Estimates for ideal, clean interfaces

| Compound | Theory | Remark | Interfacial work of separation [J m-2] |
|---|---|---|---|
| P3121 Se(10-10) on R-3m Ba3P2O8(0001) | ML-estimated r²SCAN+rVV10 | - | 0.4 |
| tetragonal YSi2(001) deposited on rutile RuO2(110) | ML-estimated r²SCAN+rVV10 | - | 3.1 |
| film of Al(111) on N-terminated ε-Fe2N-structured Ta2N(0001) | ML-estimated r²SCAN+rVV10 | this method has passed no lab check, and failed one on pairs that react | 2.1 |
| cubic BAs(110) deposited on orthorhombic GeSe(100) | ML-estimated r²SCAN+rVV10 | - | 0.9 |
| oP10-CrB4(101) deposited on WC-type MoP(0001) | ML-estimated r²SCAN+rVV10 | - | 5.1 |
| Pmn21 Ag3PS4(010) on P-3m1 MgI2(0001) | ML-estimated r²SCAN+rVV10 | - | 0.2 |
| cubic BaSe(100) deposited on wurtz-stannite AgCd2GaS4(100) | ML-estimated r²SCAN+rVV10 | - | 0.9 |
| Fm-3m Cu(110) on P-62m SrP(10-10) | ML-estimated r²SCAN+rVV10 | this method failed a lab check: work of separation | 1.9 |
| 1T'-MoTe2(001) deposited on trigonal CaSb2O6(10-11) | ML-estimated r²SCAN+rVV10 | this method failed a lab check: work of separation | 0.3 |
| cubic TiRu(111) deposited on β-K2SO4(100) | ML-estimated r²SCAN+rVV10 | this method failed a lab check: work of separation | 0.9 |
| δ-Ni2Si(001) deposited on cubic HfW2(100) | ML-estimated r²SCAN+rVV10 | - | 5.2 |
| cubic HfO2(110) deposited on cubic AgSbF6(110) | ML-estimated r²SCAN+rVV10 | - | 0.8 |
| hexagonal Tb(0001) deposited on hexagonal LaGa2(0001) | ML-estimated r²SCAN+rVV10 | - | 2.8 |
| P6/mmm ThIr5(11-21) on I4/mmm Ba2ZnN2(101) | ML-estimated r²SCAN+rVV10 | this method failed a lab check: work of separation | 2.1 |
| hexagonal Hf5Ge3(10-10) deposited on hexagonal Zn(10-10) | ML-estimated r²SCAN+rVV10 | - | 3.1 |
| cementite-type Cr3C(011) deposited on B2 HoMg(100) | ML-estimated r²SCAN+rVV10 | - | 3.6 |